Approximate values from a learned model for known or invented materials.

When Fe3O2(AlO3) (Pbam) is calculated with ML-r2SCAN+U, the m_h* is 12.0 m0.
When SrPtBr6 (C2/c) is calculated with ML-r2SCAN+rVV10, the m_h* is 3.18 m0.
When Tl3Ca2US6 (C2/m) is calculated with ML-r2SCAN+rVV10, the m_h* is 2.31 m0.
We ran ML-r2SCAN meta-GGA on Y3Zr3Fe2Ag3Sb2S14 (P212121) and found that its m_h* is 4.5 m0.
When C12H6I4 (C2/c) is calculated with ML-r2SCAN+rVV10, the m_h* is 2.98 m0.
When CeMn3Sn4O12 (Im-3) is calculated with ML-r2SCAN+U, the m_h* is 13.8 m0.
We ran ML-r2SCAN meta-GGA on GaPON2 (P21) and found that its m_h* is 2.61 m0.
We ran ML-r2SCAN+U+rVV10 on CsMo3H3O4 (P1) and found that its m_h* is 3.12 m0.
When WSiO5 (Pnma) is calculated with ML-r2SCAN meta-GGA, the m_h* is 2.74 m0.
When C22H20F2N4O6S2 (P-1) is calculated with ML-r2SCAN+rVV10, the m_h* is 10.2 m0.
When Ca12Hf6InN17 (Pnnm) is calculated with ML-r2SCAN meta-GGA, the m_h* is 0.94 m0.
When BaYGaS4 (P21/m) is calculated with ML-r2SCAN meta-GGA, the m_h* is 0.75 m0.
We ran ML-r2SCAN+rVV10 on K2BeS2 (P2_1/c) and found that its m_h* is 4.4 m0.
We ran ML-r2SCAN meta-GGA on Zn8Al15RhO32 (R-3m) and found that its m_h* is 8.5 m0.
When CaLa(O2)2F (Cmcm) is calculated with ML-r2SCAN meta-GGA, the m_h* is 2.39 m0.
When BaOs2O6 (P4_2/mnm) is calculated with ML-r2SCAN meta-GGA, the m_h* is 1.92 m0.